However they are worded, all statements below give machine-learned estimates of the named method's results, not calculations or measurements. Some random noise has been added.

With exchange and correlation described by surrogate r2SCAN+rVV10, the relaxed separation energy per unit area for an interface holding B at 0.39 monolayer coverage between V(110) and V-terminated 211 MAX-type V2AlC(0001) (remark: this method has passed no lab check, and failed one on pairs that react) is 6.0 J/m2.
For a system consisting of a single Au interstitial at an interface site in the Y (hcp)/Si(110) stack (remark: an idealized interface), the surrogate r2SCAN dopant segregation energy is -3.5 eV.
System: the Br-Cu pair (Br_Se–Cu_Zn) in cubic zinc(II) selenide; functional: surrogate HSE06; complex binding energy (positive if bound) for neutral pair from neutral constituents: 2.4 eV.
Surrogate HSE06 | a Si-on-O substitution adjacent to a S-on-O substitution in monoclinic Ga₂O₃ | association energy (positive = bound) for neutral pair from neutral constituents | -1.5 eV
